Estimates, from a fitted model

# ML-estimated heat conductivity [W/(m K)]; ML-estimated Young's modulus E [GPa]; ML-estimated bulk modulus [GPa]; ML-estimated highest phonon frequency [cm⁻¹]; ML-estimated indentation hardness [GPa]
Cu₃NbO₃.₉Te₀.₁: 1.5 69 91 763 4.3
Be2 Te2 Yb1: 3.2 78 53 537 3.5
Nb₅Ni₄Ag₀.₂P₃.₈: 9 283 214 449 11
P63/mmc Mo0.85Re0.15Se2: 19 82 48.0 358 3.7
O9 Pb3 Ru2 Tb1: 1.5 109 101 721 5.5
Ge₃As₂.₇₈₂₅N₀.₉₂₇₅O₀.₂₂: 3.1 68 49.0 753 5.3
F3 Rb1 Sr1: 2.4 55 42.7 324 0.9
Cs2 Dy1 F8 Y1: 1.5 52 45.8 470 1.8
Li1 Mn1 Pd1 Sb1 Se5: 1.2 41.5 37.9 297 1.7
As10 Ca4 Zr3 (Fmmm): 2.6 96 67 280 4.9
Mg4S6Si: 2.3 79 58 544 3.5
Sc1.1Yb0.9Si2O7: 5.0 201 158 1085 11
O1 Pr1 S2 Sb1: 1.7 74 60 494 2.1
Fe1 Nd3 Ni1 S7: 1.1 86 69 372 3.7
P63/mmc LaPdSb: 1.8 89 77 180 2.7
Ni1 Se10 V3: 1.5 47.3 39.2 343 2.3